Properties predicted by machine learning for real and hypothetical materials:

We ran an ML model of the study of adsorption in HSE06+D4 (starting from r2SCAN+rVV10's structures) on the (10-1) surface of NaKNi2V2O8 (space group P21/m) and found that its adsorption energy E_ads of CO calculated using HSE06 with the D4 dispersion correction is -0.6 eV.
We ran ML-r2SCAN with HSE06 band edges on PtIn2 on a Ge(001) substrate (remark: this method failed a lab check) and found that its barrier height ΦBn is 0.7 eV.
When Ga4Ba6La (space group P-6m2, hexagonal) is calculated with ML-r2SCAN, the formation enthalpy is -0.3 eV atom⁻¹.
When amorphous Cu53Ti43Nb4 oxide is calculated with ML-r2SCAN+rVV10 (remark: a learned potential made the glass), the energy of formation from the elements is -2.4 eV atom⁻¹.
We ran ML-r2SCAN on Be3SiAg4S8 (space group Pm, monoclinic) and found that its electron effective mass m* is 0.6 m0.
When the (001) surface of K2Ti2O5 (space group C2/m) is calculated with ML-r2SCAN, the ionization potential is 5.3 eV.
When NaC4O3N2H4Br (space group C2/c, monoclinic) (temp. 300 K) is calculated with ML-r2SCAN, the lattice thermal conductivity without isotope scattering is 1.3 W/m-K.
When SrO(100) on a BaZrO3(100) substrate, lattice match 3 is calculated with ML-r2SCAN+rVV10 (remark: this method failed a lab check), the work of separation is 1.5 J/m2.
When Ca2BaF6 (space group C2/m, monoclinic) is calculated with ML-HSE06, the electronic part of the relative permittivity (εel) is 1.9.
When the magnesium–carbon anti-site defect pair in TcMgC2 (space group R-3m, rhombohedral) (charge: 0) is calculated with ML-r2SCAN, the close anti-site pair energy is 4.6 eV.
We ran ML-r2SCAN on a dilute Ru solute in Au (space group Fm-3m) and found that its enthalpy of dissolution of the solute from its elemental form is 1.4 eV.
We ran ML-r2SCAN with HSE06 band edges on MoAl5 on SiGe(001) (remark: this method failed a lab check) and found that its barrier height ΦBn is 0.6 eV.
We ran ML-r2SCAN+rVV10 on amorphous arsenic-selenium (45 at.% As and 55 at.% Se) (remark: a learned potential made the glass) and found that its mass per unit volume is 4.4 g/cm^3.
When Mn3Co/a-Al2O3 is calculated with ML-r2SCAN (remark: a learned potential made the glass; this method failed a lab check), the effective work function of the metal on the dielectric is 4.3 eV.
We ran ML-r2SCAN on ordered GaCo4Sn0.6Ge0.4C2 (space group P4/mmm, tetragonal) and found that its K0 is 204 GPa.
We ran ML-r2SCANh on Ga8Mg3Y2Ca2S20 (space group C2/c, monoclinic) and found that its εs is 12.
We ran ML-r2SCAN with HSE06 band edges on Nb3Sn on Si(001), with segregated Ba (remark: this method failed a lab check) and found that its barrier height ΦBn is 0.2 eV.
When MoNiGe (space group Pnma) is calculated with ML-r2SCAN, the formation enthalpy is -0.2 eV atom⁻¹.
We ran ML-r2SCAN+rVV10 on amorphous La23.9Ti17.3O35.3N23.5 (remark: a learned potential made the glass) and found that its energy of formation from the elements is -2.8 eV atom⁻¹.
When Cs6TiSi2Sn2GeO15 (space group I-4, tetragonal) is calculated with ML-r2SCAN (remark: without LO-TO splitting), the highest-frequency Γ mode without LO–TO splitting is 982 cm-1.
We ran ML-r2SCAN+rVV10 on V(100) on a MgAl2O4(100) substrate (remark: this method failed a lab check) and found that its work of separation is 2.7 J/m2.
We ran ML-r2SCAN on In4Sr5Mg2 (space group C2/m, monoclinic) and found that its formation enthalpy is -0.4 eV atom⁻¹.
When amorphous Ti67Zr33 oxide is calculated with ML-r2SCAN (remark: a learned potential made the glass), the static relative permittivity is 29.
We ran ML-r2SCAN+rVV10 on monolayer arsenene on Bi(0001) and found that its unrelaxed work of separation W_sep is 0.3 J/m2.